ML estimates for known or invented materials (not simulated directly)

Calculations on a film of Pb (111) on scheelite-type SrMoO4 (112) with ML-r²SCAN+rVV10 with HSE06 band edges yield a φBn of 0.96 eV. With ML-DFT (r2SCAN), we obtain for Ba4Au3Sn [Pmm2] a K0 of 31.0 GPa. With ML-hybrid DFT (HSE06), we obtain for Si substituting for Ga in GaAlP2 [R3m] (remark: further charges may be stable) a (+/0) CTL above the VBM of 2.23 eV. Calculations on Al2Si5C5N2 [R3m] with ML-DFT (r2SCAN) yield a rigidity modulus of 176 GPa. With ML-r²SCAN+rVV10, we obtain for C22H26O4 [P-1] a hole effective mass of 7.9 m_0. Calculations on ScCuSi(11-20) surface [P63/mmc] with ML-DFT (r2SCAN) yield a work function φ of 4.25 eV. With ML-DFT (r2SCAN), we obtain for Y8V3NSe3 [R-3m] a Drude plasma frequency of 1.39 eV. Calculations on Cu(111) on ZrO2(100) (polar orthorhombic hafnia structure) with ML-r²SCAN+rVV10 (remark: this method failed a lab check) yield a reversible work per unit area to separate the interface into two free surfaces of 0.96 J m⁻². Calculations on Ag2Mn2GeS6 [Cc] with ML-DFT (r2SCAN) yield an isotope-pure κph at room temperature, averaged over directions (BTE, r2SCAN) of 0.69 W/mK. With ML-r²SCAN+rVV10, we obtain for Rb3CoS3 [C2/m] (remark: without LO-TO splitting) a highest Γ-point phonon frequency of 361 cm-1. With ML-HSE06+SOC, we obtain for Ge/Si0.5625Ge0.4375 on In(001) (remark: this method failed a lab check) a valence-band offset (Ge minus Si0.5625Ge0.4375) of 0.26 eV. With ML-r²SCAN+rVV10, we obtain for a-Ti24.4Bi6.2Zr3.8O65.6 (remark: a learned potential made the glass) a mass density (ρ) of 5.22 g/cm^3. Calculations on the In0.0625Al0.9375As0.3125Sb0.6875/In0.375Al0.4375Ga0.1875Sb heterojunction, (110) orientation, at the in-plane lattice constant of GaSb with ML-HSE06+SOC (remark: this method failed a lab check) yield a valence-band offset (In0.0625Al0.9375As0.3125Sb0.6875 minus In0.375Al0.4375Ga0.1875Sb) of -0.50 eV. With ML-DFT (r2SCAN), we obtain for SrPdSO6 [P312] a me* of 2.75 m_0. With ML-DFT (r2SCAN), we obtain for Tb2SeSO7 [P42/ncm] a static εr of 11.1. Calculations on Pb on P's site in Ga3AlP4 [P-43m] with ML-r²SCAN with HSE06 band edges (remark: further charges may be stable) yield a (0/−) CTL above the VBM of 0.88 eV. Calculations on AuWSe3(100) surface [C2/m] with ML-r²SCAN+rVV10 yield a γ_surf of 0.21 J m⁻². With ML-DFT (r2SCAN), we obtain for Na2Ge2O5 [P-1] a predicted energy gap of 3.53 eV. Calculations on Ca solute in Pt at 800 K with ML-DFT (r2SCAN) yield a grain-boundary segregation free energy ΔG_seg of -0.76 eV. With ML-RPBE, we obtain for the (001) surface of LaRh2Sb [Pnma] an adsorption energy of atomic sulfur at the GGA-RPBE level of -1.85 eV. Calculations on CaAl4Si2 [P42/mnm] with ML-DFT (r2SCAN) yield a rigidity modulus of 35.4 GPa. With ML-r²SCAN+rVV10, we obtain for a-BiSiSbS (atomic ratio Bi:Si:Sb:S = 12:19:3:66) (remark: a learned potential made the glass) a mass density (ρ) of 2.90 g/cm^3. With ML-DFT (r2SCAN), we obtain for Na6Bi2H2WO10 [P21/c] an ion-clamped dielectric constant of 3.63. Calculations on In on Zn's site in La2MgZnTe5 [Cmc21] with ML-r²SCAN+rVV10 with HSE06 band edges (remark: further charges may be stable) yield a (+/0) CTL above the VBM of 1.14 eV. With ML-DFT (r2SCAN), we obtain for a neutral missing S atom in Ba(SCN)2 [C2/c] (S-rich) an energy of formation of 1.43 eV. With ML-hybrid DFT (HSE06), we obtain for Ga2SeS [P3m1] a predicted energy gap of 2.02 eV. Calculations on Pt3Zn on an InAs (001) substrate with ML-r²SCAN with HSE06 band edges (remark: this method failed a lab check) yield a φBn of -0.29 eV. With ML-DFT (r2SCAN), we obtain for YB12 on a 3C-SiC (001) substrate a specific interface energy γi of 2.07 J m⁻². With ML-r²SCAN with HSE06 band edges, we obtain for F substituting for O in NaPbB5O9 [P21/c] (remark: further charges may be stable) a (+/0) CTL above the VBM of 4.39 eV. With ML-DFT (r2SCAN), we obtain for E-type Eu2Si2O7 [Pnma] a predicted energy gap of 0.40 eV. With ML-r²SCAN+rVV10, we obtain for a film of Pd (111) on wurtzite-type GaN (10−10) (remark: this method failed a lab check) a reversible work per unit area to separate the interface into two free surfaces of 2.38 J m⁻². With ML-r²SCAN with HSE06's shift, we obtain for a-NbSiAsP (atomic ratio Nb:Si:As:P = 40:27:20:13) (remark: a learned potential made the glass; this method failed a lab check) a predicted optical band gap (Tauc) of 2.41 eV.